Surrogate-model predictions

[ML-predicted HSE06] alpha-Al2O3 (R-3c), Ti-on-Al substitution paired with interstitial Cr at nearest-neighbour distance (remark: shallow levels aren't counted): distance of the +2/+1 level below the conduction band = 4.76 eV
[ML-predicted HSE06] α-quartz SiO2, complex of Cd at a Si site and a Mg_Si substitution (remark: shallow levels aren't counted): transition level below conduction band (-2/-4) = 2.99 eV